At the ML-r²SCAN level, C14H12F2MgO6 (P21/c) shows an electronic part of the relative permittivity at the r²SCAN level of 2.6.
At the ML-r²SCAN and HSE06 level, AgIn2AlO5 (P-6m2) shows a high-frequency dielectric constant ε$_∞$ of 3.9.
At the ML-r²SCAN level, copper selenocyanate (R3m, rhombohedral) shows a high-frequency dielectric constant ε$_∞$ of 4.7.
According to ML-r²SCAN, SrDyAsO (R-3m, rhombohedral) has an electronic part of the relative permittivity at the r²SCAN level of 7.1.
According to ML-r²SCAN and r²SCAN+rVV10, C$_{15}$H$_{14}$BrNO (P-1, triclinic) has a high-frequency dielectric constant ε$_∞$ of 3.0.
According to ML-HSE06, Sc$_2$Sr$_2$Ge$_2$Te$_6$O (R-3m, rhombohedral) has a high-frequency dielectric constant ε$_∞$ of 12.
At the ML-r²SCAN level, Cs2LiRhBr6 (P-3m1) shows an electronic part of the relative permittivity at the r²SCAN level of 3.5.
According to ML-HSE06, RhTl$_3$F$_7$ (P4/mbm, tetragonal) has a high-frequency dielectric constant ε$_∞$ of 3.6.
At the ML-r²SCANh level, RaAs$_2$O$_6$ (C2/c, monoclinic) shows a high-frequency dielectric constant ε$_∞$ of 3.1.
According to ML-HSE06, tripotassium sodium diselenate (P-3m1, trigonal) has a high-frequency dielectric constant ε$_∞$ of 2.4.
At the ML-HSE06 level, Ni$_2$NaIO$_6$ (R-3, rhombohedral) shows a high-frequency dielectric constant ε$_∞$ of 3.3.
At the ML-HSE06, on the structure from r²SCAN level, AuSrO$_2$ (C2/m, monoclinic) shows an electronic contribution to the relative permittivity at the HSE06 level of 4.9.
At the ML-r²SCAN+U+rVV10 and HSE06 level, FeKH$_4$N$_4$O$_{14}$ (P-1, triclinic) shows a high-frequency dielectric constant ε$_∞$ of 2.5.
At the ML-HSE06 level, IrCs$_3$Ge$_4$ (Pmmn, orthorhombic) shows a high-frequency dielectric constant ε$_∞$ of 8.0.
According to ML-HSE06, beta-VBaSi$_2$O$_7$ has a high-frequency dielectric constant ε$_∞$ of 3.0.
According to ML-HSE06, ThCuKS$_3$ (Cmcm, orthorhombic) has a high-frequency dielectric constant ε$_∞$ of 4.9.
According to ML-HSE06, Cu$_3$Sb$_4$As$_6$Pb$_2$F$_{40}$ (C2/m, monoclinic) has a high-frequency dielectric constant ε$_∞$ of 2.5.
At the ML-r²SCAN level, Zn$_2$MgS$_3$ (Cc, monoclinic) shows an electronic part of the relative permittivity at the r²SCAN level of 4.8.
According to ML-r²SCAN and r²SCAN+rVV10, magnesium indium sulfide (C2/m, monoclinic) has a high-frequency dielectric constant ε$_∞$ of 5.8.
At the ML-PBEsol+U level, Cu$_2$La$_2$O$_5$ (C2/c, monoclinic) shows a high-frequency dielectric constant ε$_∞$ of 7.4.
According to ML-HSE06, Na2MgSi3O8 (P21) has a high-frequency dielectric constant ε$_∞$ of 2.3.
At the ML-r²SCAN+U and HSE06 level, Sn$_2$PdCdO$_6$ (R3, rhombohedral) shows a high-frequency dielectric constant ε$_∞$ of 4.7.
At the ML-r²SCAN+U and PBEsol+U level, V4SiO4S4 (F-43m) shows a high-frequency dielectric constant ε$_∞$ of 9.
At the ML-r²SCAN level, Ga$_2$NbSr$_4$Ba$_4$SbO$_{16}$ (P-1, triclinic) shows a high-frequency dielectric constant ε$_∞$ of 4.1.